Machine-learning estimates, not calculations

With estimated HSE, we obtain for indium replacing hafnium neighboring magnesium replacing silicon in hafnium(IV) silicate (HfSiO4) (I41/amd, tetragonal) a binding energy (positive if they attract) (between neutral defects) of 1.07 eV. Calculations on carbon replacing gallium neighboring the chromium interstitial in wurtzite gallium mononitride with surrogate HSE yield a binding energy (positive if they attract) (C_Ga(+1) + Cr_i(+3) → C_Ga–Cr_i(+4)) of 0.35 eV. Calculations on niobium replacing silicon neighboring the sodium interstitial in α-quartz silicon(IV) oxide with ML-predicted HSE yield a binding energy (positive if they attract) (between neutral defects) of 2.95 eV. With ML-HSE, we obtain for hafnium replacing aluminum neighboring the iron interstitial in α-aluminum(III) oxide (R-3c, rhombohedral) a binding energy (positive if they attract) (Hf_Al(-2) + Fe_i(0) → Hf_Al–Fe_i(-2)) of 1.35 eV. With ML-HSE, we obtain for B on C's site next to N on Si's site in 4H-SiC (P63mc) a binding energy (positive if they attract) (B_C(0) + N_Si(+1) → B_C–N_Si(+1)) of 1.67 eV. With ML-predicted HSE, we obtain for interstitial Be next to interstitial F in monoclinic ZrO2 (P21/c) a binding energy (positive if they attract) (Be_i(+2) + F_i(0) → Be_i–F_i(+2)) of 0.3 eV. With surrogate HSE, we obtain for a vacancy of O next to interstitial N in monoclinic HfO2 (P21/c) a binding energy (positive if they attract) (Fermi level at the conduction band's bottom) of 0.59 eV. Calculations on Pd on C's site next to interstitial Co in C (Fd-3m) with ML-predicted HSE yield a binding energy (positive if they attract) (Fermi level at the conduction band's bottom) of 2.46 eV. Calculations on niobium replacing molybdenum neighboring the chromium interstitial in 2H-moly disulfide (P63/mmc, hexagonal) with ML-predicted HSE yield a binding energy (positive if they attract) (between neutral defects) of 1.9 eV. Calculations on sulfur replacing oxygen neighboring the chromium interstitial in alpha-quartz germanium(IV) oxide with ML-HSE yield a binding energy (positive if they attract) (Fermi level at the host's own trapped hole's level) of -2.2 eV. With ML-estimated HSE, we obtain for germanium replacing tin neighboring scandium replacing tin in rutile tin(IV) oxide a binding energy (positive if they attract) (Fermi level at the valence band's top) of 0.18 eV. With ML-estimated HSE, we obtain for Cd on In's site next to La on Zn's site in InGaZnO4 (P2/m) (an ordered alloy) a binding energy (positive if they attract) (Fermi level at mid-gap) of 0.42 eV. With ML-predicted HSE, we obtain for zirconium replacing beryllium neighboring the beryllium vacancy in alpha-beryllium monoxide a binding energy (positive if they attract) (Zr_Be(+2) + v_Be(-1) → Zr_Be–v_Be(+1)) of 2.16 eV. With ML-predicted HSE, we obtain for chlorine replacing oxygen neighboring yttrium replacing lanthanum in hexagonal lanthanum sesquioxide a binding energy (positive if they attract) (between neutral defects) of 0.4 eV. With ML-predicted HSE, we obtain for Cu on Ga's site next to a vacancy of O in beta-Ga2O3 (C2/m) a binding energy (positive if they attract) (Cu_Ga(0) + v_O(+2) → Cu_Ga–v_O(+2)) of 0.88 eV. With surrogate HSE, we obtain for Sb on W's site next to interstitial Cl in 2H-WSe2 (P63/mmc) a binding energy (positive if they attract) (between neutral defects) of 1.64 eV. Calculations on arsenic replacing indium neighboring lithium replacing indium in zinc-blende indium monophosphide with estimated HSE yield a binding energy (positive if they attract) (Fermi level at mid-gap) of 1.17 eV. Calculations on a vacancy of As next to interstitial Mn in zinc-blende GaAs (F-43m) with estimated HSE yield a binding energy (positive if they attract) (Fermi level at the conduction band's bottom) of 1.49 eV. Calculations on magnesium replacing gallium neighboring molybdenum replacing gallium in zinc-blende gallium monophosphide (F-43m, cubic) with estimated HSE yield a binding energy (positive if they attract) (Fermi level at the valence band's top) of 0.68 eV. Calculations on carbon replacing hafnium neighboring calcium replacing zirconium in ordered Hf0.5Zr0.5O2 (Pc, monoclinic) (long-range-ordered alloy) with ML-HSE yield a binding energy (positive if they attract) (C_Hf(-2) + Ca_Zr(-2) → C_Hf–Ca_Zr(-4)) of 0 eV. Calculations on a substitutional antimony dopant neighboring the iron interstitial in diamond-cubic germanium (Fd-3m, cubic) with estimated HSE yield a binding energy (positive if they attract) (Fermi level at the valence band's top) of -0.28 eV.